Within ML-r2SCAN meta-GGA, largely disordered Ca3Mo on amorphous Al2O3 with 7 O/nm² between them (remark: a learned potential made the glass) is found to have a unrelaxed work of separation of 2.53 J/m².

Cs₂RbMg₃Sb₃ (space group P4/nmm, no. 129) was studied in ML-r2SCAN+rVV10, where its shear modulus equals 14.4 GPa.

AuIn₂S₃Br (space group R-3m, no. 166) was studied in ML-r2SCAN+rVV10, where its energy of formation equals -0.62 eV per atom.

Sn₃Co₈Ag (space group R3m, no. 160) was studied in ML-r2SCAN, quasi-harmonic to first order, where its mean linear thermal expansion at 300 K by r2SCAN equals 16.5 10⁻⁶/K.

The (001) surface of Na2CuNbS4 (space group P-42m) was studied in ML-r2SCAN meta-GGA, where its surface energy equals 0.19 J/m².

C₂H₈ONCr (space group P-1, no. 2) was studied in ML-r2SCAN+rVV10, where its hole mass equals 21.9 m_e.

Within ML-r2SCAN+rVV10, amorphous Te30La26Mo23Hf21 oxide (remark: a learned potential made the glass) is found to have a formation energy of -2.62 eV/atom.

Within ML-r2SCAN meta-GGA, a crystalline HfAlN₂ gate electrode on a-Al₂O₃, with 7 interfacial O atoms per nm² (remark: a learned potential made the glass) is found to have a unrelaxed work of separation of 4.58 J/m².

Within ML-r2SCAN+rVV10, amorphous Si₂₄As₃₈Te₃₀Se₈ (remark: a learned potential made the glass) is found to have a density of 4.40 g/cm³.

Within ML-r2SCAN meta-GGA, an amorphous SiO₂/HfO₂ stack with a layer of polonium oxide (remark: a learned potential made the glass; this method failed a lab check; the HfO2 is largely crystalline) is found to have a threshold shift of -0.844 V.

Ca2W3V(PO4)6 (space group P1) was studied in ML-r2SCAN+U, where its mean electron mass equals 18.7 electron masses.

Sr3Ta2O6 (space group R-3) was studied in ML-r2SCAN meta-GGA, where its energy of formation equals -2.88 eV per atom.